Machine-learning estimates, not calculations

Task: estimate the ML-predicted r²SCAN+rVV10 result for rhombohedral Ba₂NF (101̄4) on orthorhombic Sc₂Te₃ (001).
Answer: work of separation per unit area 1 J/m2

Q: What does ML-predicted r²SCAN+rVV10 give for cubic YAg (100) on cubic InP (100) (remark: this method failed a lab check: work of separation)?
A: The work of separation per unit area is 3.2 J/m2.

Task: estimate the ML-predicted r²SCAN+rVV10 result for cubic ErSb (100) on cubic ZrIr₃ (100).
Answer: work of separation per unit area 3.2 J/m2

Task: estimate the ML-predicted r²SCAN+rVV10 result for hexagonal TaS₂ (0001) on cubic K₂PtCl₆ (111) (remark: this method failed a lab check: work of separation).
Answer: work of separation per unit area 0.3 J/m2